{"compound": "AgRhF6", "space_group": "Fm-3m", "system": "Ag self-interstitial", "method": "ML-DD-RSH-CAM", "remark": "further charges may be stable", "transition level above valence band (+1/0) [eV]": 2.19}
{"compound": "Sn7SiO16", "space_group": "Immm", "system": "vacant Si site", "method": "ML-r2SCAN with HSE06 band edges", "remark": "further charges may be stable", "transition level above valence band (+1/0) [eV]": 1.07}
{"compound": "BeAl2Te4", "space_group": "I-4", "system": "Te-on-Al antisite", "method": "ML-HSE06 hybrid DFT", "remark": "further charges may be stable", "transition level above valence band (+1/0) [eV]": 0.75}
{"compound": "Sr2MgBiSb", "space_group": "Cmc21", "system": "Al replacing Mg", "method": "ML-HSE06 hybrid DFT", "remark": "further charges may be stable", "transition level above valence band (+1/0) [eV]": 1.18}
{"compound": "InAl2P3", "space_group": "Cc", "system": "Fe replacing Al", "method": "ML-HSE06 hybrid DFT", "remark": "further charges may be stable", "transition level above valence band (+1/0) [eV]": 0.01}
{"compound": "Ag2CdSnSe3S", "space_group": "Cm", "system": "Fe replacing Ag", "method": "ML-HSE06 hybrid DFT", "remark": "further charges may be stable", "transition level above valence band (+1/0) [eV]": 0.75}
{"compound": "AgCuCdGeSe4", "space_group": "I-4", "system": "Al replacing Cd", "method": "ML-HSE06 hybrid DFT", "remark": "further charges may be stable", "transition level above valence band (+1/0) [eV]": 0.78}
{"compound": "Ca5HgO6", "space_group": "C2/m", "system": "O vacancy", "method": "ML-r2SCAN with HSE06 band edges", "remark": "further charges may be stable", "transition level above valence band (+1/0) [eV]": 2.19}
{"compound": "LaVO4", "space_group": "I41/amd", "system": "Pt on V's site", "method": "ML-HSE06 hybrid DFT", "remark": "further charges may be stable", "transition level above valence band (+1/0) [eV]": 2.12}
{"compound": "InBP2", "space_group": "P-4m2", "system": "P-on-In antisite", "method": "ML-HSE06 hybrid DFT", "remark": "further charges may be stable", "transition level above valence band (+1/0) [eV]": 0.79}
{"compound": "BaMoO4", "space_group": "I41/a", "system": "Fe on O's site", "method": "ML-DD-RSH-CAM", "remark": "further charges may be stable", "transition level above valence band (+1/0) [eV]": 4.92}
{"compound": "gallium(II) sulfide (GaS)", "space_group": "R-3m", "system": "vacant S site", "method": "ML-HSE06 hybrid DFT", "remark": "further charges may be stable", "transition level above valence band (+1/0) [eV]": 0.37}
{"compound": "Si2Se3S", "space_group": "Cm", "system": "Cl on S's site", "method": "ML-r2SCAN+rVV10 with HSE06 band edges", "remark": "further charges may be stable", "transition level above valence band (+1/0) [eV]": 1.36}
{"compound": "BeS", "space_group": "Fm-3m", "system": "Zn on Be's site", "method": "ML-r2SCAN with HSE06 band edges", "remark": "further charges may be stable", "transition level above valence band (+1/0) [eV]": 0.14}
{"compound": "Mg2HfO4", "space_group": "C2/m", "system": "Hf on Mg's site", "method": "ML-HSE06 hybrid DFT", "remark": "further charges may be stable", "transition level above valence band (+1/0) [eV]": 5.05}
{"compound": "Na2Ca2US6", "space_group": "C2/m", "system": "interstitial H atom", "method": "ML-DD-RSH-CAM", "remark": "further charges may be stable", "transition level above valence band (+1/0) [eV]": 1.56}
{"compound": "MgZn3Te4", "space_group": "P-43m", "system": "interstitial Te", "method": "ML-r2SCAN+rVV10 with HSE06 band edges", "remark": "further charges may be stable", "transition level above valence band (+1/0) [eV]": 0.37}
{"compound": "sodalite-type tetracalcium trialuminate", "system": "C replacing O", "method": "ML-r2SCAN with HSE06 band edges", "remark": "further charges may be stable", "transition level above valence band (+1/0) [eV]": 2.67}
{"compound": "β-Ca3Al2N4", "system": "Li replacing Al", "method": "ML-HSE06 hybrid DFT", "remark": "further charges may be stable", "transition level above valence band (+1/0) [eV]": 0.39}
{"compound": "RaO", "space_group": "Fm-3m", "system": "La on Ra's site", "method": "ML-r2SCAN with HSE06 band edges", "remark": "further charges may be stable", "transition level above valence band (+1/0) [eV]": 3.06}
{"compound": "Na5WSbS8", "space_group": "P-4", "system": "Fe replacing Na", "method": "ML-HSE06 hybrid DFT", "remark": "further charges may be stable", "transition level above valence band (+1/0) [eV]": 1.79}
{"compound": "K3Al2As3", "space_group": "P21/m", "system": "Ba replacing K", "method": "ML-HSE06 hybrid DFT", "remark": "further charges may be stable", "transition level above valence band (+1/0) [eV]": 2.03}
{"compound": "NaHfF5", "space_group": "Cmce", "system": "vacant F site", "method": "ML-HSE06 hybrid DFT", "remark": "further charges may be stable", "transition level above valence band (+1/0) [eV]": 7.73}
{"compound": "Ag8GeS6", "space_group": "Pna21", "system": "Br on S's site", "method": "ML-HSE06 hybrid DFT", "remark": "further charges may be stable", "transition level above valence band (+1/0) [eV]": 1.56}